Surrogate-model predictions

## Fm$\bar{3}$m Pb(100) grown on P$\bar{4}$2$_{1}$c Pd$_{4}$S(001)
surrogate r2SCAN+rVV10 results
work of separation per unit area: 2.72 J m-2

## Cmcm YGe(010) grown on P4$_{2}$/mnm Ti$_{2}$N(111)
surrogate r2SCAN+rVV10 results
work of separation per unit area: 2.94 J m-2

## P6$_{3}$/mmc PtSn(10$\bar{1}$0) grown on I$\bar{4}$2d ZnSnP$_{2}$(101)
surrogate r2SCAN+rVV10 results
remark: this method failed a lab check: work of separation
work of separation per unit area: 1.41 J m-2

## I4/mcm Zr2Ni(101) on Fddd TiGe2(010)
surrogate r2SCAN+rVV10 results
work of separation per unit area: 3.09 J m-2

## La(111) coating on MgO(110)
surrogate r2SCAN+rVV10 results
remark: this method failed a lab check: a work of adhesion's change between two substrates
interface separation energy: 1.96 J m-2

## I-4 Zr3Te(100) on R32 Ni3S2(10-11)
surrogate r2SCAN+rVV10 results
work of separation per unit area: 2.82 J m-2

## P4/mmm SrNb$_{4}$O$_{6}$(001) grown on R$\bar{3}$m NaInSe$_{2}$(10$\bar{1}$4)
surrogate r2SCAN+rVV10 results
remark: this method failed a lab check: work of separation
work of separation per unit area: 1.21 J m-2

## Pm$\bar{3}$m Na$_{3}$OCl(100) grown on P6$_{3}$/mmc SrCuAs(0001)
surrogate r2SCAN+rVV10 results
work of separation per unit area: 1.09 J m-2

## Fm-3m TiC(100) on I4/mmm Ca4As2O(001)
surrogate r2SCAN+rVV10 results
remark: this method failed a lab check: work of separation
work of separation per unit area: 0.8 J m-2

## Pmmn CuTe(001) on Pnma TlAgTe(101)
surrogate r2SCAN+rVV10 results
remark: this method failed a lab check: work of separation
work of separation per unit area: 0.31 J m-2

## Fd$\bar{3}$m MgAl$_{2}$O$_{4}$(100) grown on Pa$\bar{3}$ RuS$_{2}$(100)
surrogate r2SCAN+rVV10 results
work of separation per unit area: 1.57 J m-2

## Pmmn Cu$_{3}$Al(001) grown on R$\bar{3}$c Al$_{2}$O$_{3}$(11$\bar{2}$3)
surrogate r2SCAN+rVV10 results
remark: this method failed a lab check: work of separation
work of separation per unit area: 1.78 J m-2

## NiAl(110) on Sr-ended SrHfO3(010) (orthorhombic perovskite structure)
surrogate r2SCAN+rVV10 results
remark: this method failed a lab check: a work of adhesion's change between two substrates
interface separation energy: 1.09 J m-2

## Rh(001) coating on ReB$_{2}$(10$\bar{1}$0)
surrogate r2SCAN+rVV10 results
remark: this method has passed no lab check, and failed one on pairs that react
interface separation energy: 5.61 J m-2

## Pnnm RuP$_{2}$(010) grown on Fddd Ag$_{2}$SO$_{4}$(001)
surrogate r2SCAN+rVV10 results
work of separation per unit area: 1.52 J m-2

## Pnnm PtO$_{2}$(110) grown on Cc Ga$_{2}$Se$_{3}$(010)
surrogate r2SCAN+rVV10 results
work of separation per unit area: 1.29 J m-2